Properties predicted by machine learning for materials that may not exist.

Task: estimate the ML-r²SCAN+rVV10 result for glassy silicon aluminum phosphorus oxide (Si₀.₆₄Al₀.₃₁P₀.₀₅O₁.₈₇) (remark: a learned potential made the glass).
Answer: Young's modulus 75 GPa